Estimates, from a fitted model

Columns: ML-estimated heat conductivity [W/(m K)]; ML-estimated highest Raman-active frequency [cm-1]
DyMg$_{2}$Zr 21.4 233
NiCAs 19.5 911
MnAs$_{2}$ 4.77 282
TaCoS 4.05 425
Ba0.84La0.001F2.16 1.70 373
NaGa$_{2}$AgSe$_{4}$ 0.87 267
La$_{0.9}$Y$_{0.1}$SbSe$_{2}$O (P4/nmm) 1.40 417
SrBr$_{2}$O$_{6}$ 1.63 827
LiGd(WO4)2 (C2/c) 3.03 920
Rb$_{3}$AgS$_{2}$ 0.96 278
Pd$_{2}$SnP 20.4 324
La$_{3}$Sm$_{2}$Ag$_{5}$Sb$_{10}$ 19.2 161
Zr3Cu2O8 4.23 745
Sm$_{3}$AlO$_{6}$ 2.77 718
Mg$_{3}$Ge$_{3}$W$_{3}$N$_{10}$ 11.9 836
Co3Ni3Ce4 1.88 263
Ge3RuI15 0.55 254
Nd2Ge2S7 1.08 432
W$_{0.98}$Nb$_{0.02}$Se$_{2}$ (P6$_{3}$/mmc) 27.6 315
BaH$_{2}$S$_{2}$ 2.27 2696
NaAgSe 0.78 181
NaMg$_{4}$As$_{3}$ 3.31 302
Mn$_{2}$SbV 9.3 275
Lu$_{2}$Ga$_{4}$Se$_{9}$ 1.17 277
Ho$_{4}$Zn$_{0.04}$S$_{2.96}$ 10.8 289
SrGeIr 11.5 244
MnGeAg$_{2}$S$_{4}$ 0.64 395
TiYSb 8.2 231
Cu$_{3}$Sb$_{0.2}$Sn$_{0.8}$S$_{4}$ 2.81 349
Cs$_{2}$YSbS$_{3}$O$_{5}$ 1.02 822
Nd$_{0.01}$La$_{0.99}$VO$_{4}$ 4.58 876
ZnN 8.2 697